crystal & space group & method & result \\
\hline
triclinic Ba1 Dy6 Pb1 Pd6 Sn9 & P1, no. 1 & ML-r2SCAN & lattice vibrational free energy at 100 K 12.2 meV/atom \\
orthorhombic Ag1 Al1 S4 Sn1 & Imma, no. 74 & ML-r2SCAN & hole effective mass along the c axis 1.25 m₀ \\
CaLa2CoBi & P4/mmm & ML-r2SCAN+rVV10 & CIELAB lightness L* 72.2 \\
W(110)–ZnF2(100) (rutile structure) interface & - & ML-r2SCAN+rVV10 & vertical distance across the interface 1.68 angstrom \\
monoclinic Ge4 In1 La4 Mn1 & C2/m, no. 12 & ML-r2SCAN & spin polarization at the Fermi level -5 % \\
monoclinic Ga3 In1 S6 Te1 & Cc, no. 9 & ML-HSE06 & optical reflectivity at photon energies below Eg 0.176 \\
orthorhombic Cs2 F4 O1 Ru1 & Pbam, no. 55 & ML-r2SCAN shifted to the HSE06 gap & birefringence in the long-wavelength limit 0.53 \\
orthorhombic Mg2 Mn3 O8 & Pmn21, no. 31 & ML-r2SCAN+U & energy offset ΔE to the next same-spin valence band 0.008 eV \\